Estimated by a model fitted to DFT

[ML-r2SCAN+rVV10] orthorhombic CrSBr (001)/orthorhombic LaYO₃ (001): interface separation energy = 0.34 J/m2
[ML-r2SCAN+rVV10] α-Pa (101)/tetragonal CdGeAs₂ (100) (remark: this method failed a lab check: work of separation): interface separation energy = 2.68 J/m2
[ML-r2SCAN+rVV10] Fd-3m LiZn(110) on I-42d ZnGeP2(110) (remark: this method failed a lab check: work of separation): interface separation energy = 1.64 J/m2
[ML-r2SCAN+rVV10] cubic ZnAl₂O₄ (110)/perovskite GdScO₃ (001): interface separation energy = 2.99 J/m2
[ML-r2SCAN+rVV10] cubic Pd₃Sn (110)/orthorhombic PtGe (001): interface separation energy = 2.82 J/m2
[ML-r2SCAN+rVV10] body-centered tetragonal In (001)/antiperovskite Sr₃BiN (100) (remark: this method failed a lab check: work of separation): interface separation energy = 1.13 J/m2
[ML-r2SCAN+rVV10] cubic AgBr (100)/tetragonal Th₂N₂Te (101): interface separation energy = 1.08 J/m2
[ML-r2SCAN+rVV10] Pm-3m NdCd(110) on P6/mmm YSi2(10-10): interface separation energy = 1.93 J/m2
[ML-r2SCAN+rVV10] A15 Nb₃Au (111)/wurtz-stannite Cu₂ZnSiS₄ (010) (remark: this method failed a lab check: work of separation): interface separation energy = 2.09 J/m2
[ML-r2SCAN+rVV10] P6/mmm LaCu2(0001) on P63/mmc Dy(10-11): interface separation energy = 2.63 J/m2
[ML-r2SCAN+rVV10] tetragonal Ti₂N (110)/rhombohedral NaYS₂ (101̄4) (remark: this method failed a lab check: work of separation): interface separation energy = 1.35 J/m2
[ML-r2SCAN+rVV10] cubic Ba₃SnO (110)/tetragonal ZnSiAs₂ (110) (remark: this method failed a lab check: work of separation): interface separation energy = 1.18 J/m2
[ML-r2SCAN+rVV10] Pu2C3-type Y₂C₃ (100)/fcc Au (100): interface separation energy = 2.48 J/m2
[ML-r2SCAN+rVV10] Fm-3m NdS(100) on Fd-3m SrPd2(111): interface separation energy = 1.26 J/m2
[ML-r2SCAN+rVV10] cubic TaIr₃ (111)/wurtzite-derived Zn₂PN₃ (100) (remark: this method failed a lab check: work of separation): interface separation energy = 2.22 J/m2
[ML-r2SCAN+rVV10] cubic LuRh₂ (111)/orthorhombic RuP₂ (010) (remark: this method failed a lab check: work of separation): interface separation energy = 3.44 J/m2
[ML-r2SCAN+rVV10] Cd (0001) on CoSi (001) (remark: this method has passed no lab check, and failed one on pairs that react): work of interfacial separation per unit area = 1.7 J/m2
[ML-r2SCAN+rVV10] hexagonal WN (101̄0)/α2-Ti₃Al (202̄1): interface separation energy = 4.34 J/m2
[ML-r2SCAN+rVV10] P63/m Nb3S4(10-10) on C2/c GdNbO4(110) (remark: this method failed a lab check: work of separation): interface separation energy = 1.58 J/m2
[ML-r2SCAN+rVV10] fcc Pb (100)/α-MoGe₂ (101): interface separation energy = 1.85 J/m2
[ML-r2SCAN+rVV10] P63/mmc Os(0001) on Im-3m Ta(110): interface separation energy = 6.09 J/m2
[ML-r2SCAN+rVV10] hexagonal Cr₂AlC (0001)/hexagonal Zn (0001): interface separation energy = 3.45 J/m2
[ML-r2SCAN+rVV10] antifluorite Ir₂P (111)/orthorhombic TcP₃ (100) (remark: this method failed a lab check: work of separation): interface separation energy = 2.92 J/m2
[ML-r2SCAN+rVV10] Pm-3m SrHg(111) on P6/mmm YCo5(0001): interface separation energy = 2.48 J/m2